Within ML-r²SCAN+rVV10 with HSE06 band edges, a film of orthorhombic platinum silicide (011) on cubic terbium nitride (100) (remark: this method failed a lab check; 4f levels left out) is found to have a barrier height Φ_Bn of -0.34 eV.
Cmcm CrB(010) on F-43m TbNiSb(110) was studied in ML-r²SCAN+rVV10 with HSE06 band edges (remark: this method failed a lab check; 4f levels left out), where its barrier height Φ_Bn equals 0.19 eV.